Estimated by a model fitted to DFT

compound; method; remark; work of separation (WoS) [J/m^2]
Fd-3m ZrW2(100) on P63/mmc MoS2(0001); estimated r²SCAN+rVV10; this method failed a lab check: work of separation; 1.69
Ba3SnO(110) deposited on Sr2Ru3O10(10-1); estimated r²SCAN+rVV10; -; 2.14
Nb3Al2C(100) deposited on NaF(100); estimated r²SCAN+rVV10; this method failed a lab check: work of separation; 0.85
LaRh2(111) deposited on hexagonal Co(10-11); estimated r²SCAN+rVV10; -; 3.05